Machine-learning estimates, not calculations

* Nb₃Ge(110) on top of SrBi₂O₄(100): estimated r2SCAN+rVV10 (remark: this method failed a lab check: work of separation) work of separation 1.59 J/m2
* C2/m In2Si2O7(010) on R-3m NaScO2(10-14): estimated r2SCAN+rVV10 work of separation 1.59 J/m2
* LaOF(001) on top of GaAs(110): estimated r2SCAN+rVV10 work of separation 0.95 J/m2
* Ti(10-10) on top of CuS(0001): estimated r2SCAN+rVV10 work of separation 4.54 J/m2
* CaO₂H₂(0001) on top of RbTmO₂(0001): estimated r2SCAN+rVV10 work of separation 0.35 J/m2